Formula	Space group	System	Theory	Remark	Result
YVCo2Sb2	Pmn21	-	ML-r2SCAN	-	static dielectric constant 31
VRh₃ contact to GaAs (100)	-	-	ML-r2SCAN with HSE06 band edges	this method failed a lab check	electron barrier 0.7 eV
I5 Sb1 Sr4	Cmcm, orthorhombic	-	ML-r2SCAN+rVV10	-	mean electron effective mass 0.5 electron masses
AlCrCo2O6	Pc	-	ML-r2SCAN+U	-	bulk modulus 252 GPa
As1 Mg1 O6 V1	P2₁/c, monoclinic	-	ML-r2SCAN	-	static dielectric constant 10
Ca1 Cu1 O7 V2	P2₁/c, monoclinic	(Cu_Ca + Ca_Cu) defect complex, charge: 0	ML-r2SCAN	-	energy to exchange two nearby atoms 1.5 eV
O56 Re1 Y16 Zn7	P1, triclinic	(010) facet	ML-r2SCAN	-	surface energy 0.7 J/m²
Cs3K3Tc2NiO12	P1	-	ML-r2SCAN	-	electronic permittivity by r2SCAN 3.0
Ag2 Cd1 O2	I4₁/amd, tetragonal	-	ML-r2SCAN	-	bulk modulus 87 GPa
As6 Ca2 Sr6 Zn1	P6₃mc, hexagonal	-	ML-r2SCAN+rVV10	-	mean electron effective mass 0.4 electron masses
Cu1 K1 La4 Se7	P4₁, tetragonal	-	ML-r2SCAN+rVV10, without spin-orbit coupling, averaged at 300 K, over all directions	-	mean hole mass 2.2 mₑ
Cu3 Pd2 Pt3 Ta2	Pm, monoclinic	-	ML-r2SCAN+rVV10	-	predicted band gap 0.0 eV